Estimates for ideal, clean interfaces

| Crystal | Functional | Remark | Work of separation W<sub>sep</sub> [J m-2] |
|---|---|---|---|
| P63mc KSnAs(10-10) on C2/c ZrMo2O8(20-1) | surrogate r2SCAN+rVV10 | - | 0.96 |
| TiGe<sub>2</sub>(010)/LiTl(111) interface | surrogate r2SCAN+rVV10 | - | 1.61 |
| Ti<sub>3</sub>Al(0001)/ScPd<sub>3</sub>(111) interface | surrogate r2SCAN+rVV10 | - | 4.34 |
| P4/mmm TaRu(101) on Pnma SnS(100) | surrogate r2SCAN+rVV10 | this method failed a lab check: work of separation | 1.99 |
| NiB(010)/SnWO<sub>4</sub>(010) interface | surrogate r2SCAN+rVV10 | this method failed a lab check: work of separation | 0.66 |
| Fm-3m Co2FeAl(100) on P43212 ZnP2(001) | surrogate r2SCAN+rVV10 | this method failed a lab check: work of separation | 2.51 |
| VIr<sub>3</sub>(100)/Ru(10-10) interface | surrogate r2SCAN+rVV10 | - | 5.99 |
| CoPt(100)/Ba<sub>4</sub>As<sub>2</sub>O(001) interface | surrogate r2SCAN+rVV10 | this method failed a lab check: work of separation | 1.81 |
| Cmcm CrB(010) on Pm-3m LuMg(100) | surrogate r2SCAN+rVV10 | - | 3.37 |
| V(110)/CaTiO<sub>3</sub>(001) (orthorhombic perovskite type) | surrogate r2SCAN+rVV10 | this method failed a lab check: a work of adhesion's change between two substrates | 2.52 |
| La(111)/SnO<sub>2</sub>(110) (rutile type) | surrogate r2SCAN+rVV10 | this method failed a lab check: a work of adhesion's change between two substrates | 3.16 |
| Cmcm NbB(010) on R-3 MgPdF6(01-12) | surrogate r2SCAN+rVV10 | this method failed a lab check: work of separation | 5.44 |
| cubic CdS(110)/Mg<sub>3</sub>Nb<sub>6</sub>O<sub>11</sub>(01-12) interface | surrogate r2SCAN+rVV10 | - | 1.34 |
| Ga(010)/VC(001) (rock salt type) | surrogate r2SCAN+rVV10 | this method has passed no lab check, and failed one on pairs that react | 1.54 |